ML-HSE06 hybrid DFT gives cadmium metaphosphate (P2_12_12_1) a predicted band gap of 6.0 eV.

ML-r2SCAN meta-GGA gives ScAu4Zn6 (P-6m2) an electron-phonon resistivity at 300 K of 25 μΩ cm.

ML-r2SCAN+rVV10 gives Ba2MgCo2Pb (C2/m) a bulk modulus B of 29 GPa.

ML-r2SCAN with HSE06 band edges predicts that a bromine substitutional on selenium in ullmannite-type BiIrSe (remark: further charges may be stable) has an acceptor ionization energy (0/−) of 1.3 eV.

ML-r2SCAN meta-GGA gives Ti3Au4Al2 (R3m) a predicted band gap of 0.0 eV.

ML-r2SCAN+rVV10 gives a two-layer ZrNbS4 slab (remark: this method failed a lab check) an interlayer separation energy of 0.33 J m-2.

ML-r2SCAN+rVV10 predicts that the (01-15) surface of Li2BiTaO6 (R3) (from the bulk band edges) has a VBM depth below vacuum of 7.8 eV.

ML-r2SCAN meta-GGA predicts that Ti4Ni3Al2 (C2/m) has a formation energy per atom of -0.4 eV per atom.